Output of a DFT surrogate for known or invented materials (not calculations).

ML-r2SCAN+rVV10 shifted to the HSE06 gap run on K3IrF7 (Cm) finished: birefringence Δn at 589 nm = 0.042
ML-r2SCAN meta-GGA run on YAuAg (P-62m) finished: visible light transmittance of a 10 nm film = 34.3 %
ML-r2SCAN meta-GGA run on Zr4PdLa3 (Pmm2) finished: largest principal value of ω_p = 3.20 eV
ML-r2SCAN meta-GGA run on Sr3Pd2Sb3 (Cmcm) finished: absorptive part of the interband relative permittivity at 1.5 eV = 11.1
ML-r2SCAN meta-GGA run on Ba3Y8CaO16 (P-4m2) finished: average volume per atom = 15.8 A^3/atom
ML-r2SCAN+rVV10 run on SiSe2(010)/Sb2Te(0001) finished: shortest distance across the interface = 3.64 angstrom
ML-r2SCAN meta-GGA run on Nb4Rh2Pt3 (C2/m) finished: Fermi velocity v_F (rms) = 3.63 ×10⁵ m/s
ML-r2SCAN+SOC run on PbSeO4 (I41/a) finished: r2SCAN band gap with spin-orbit coupling = 3.39 eV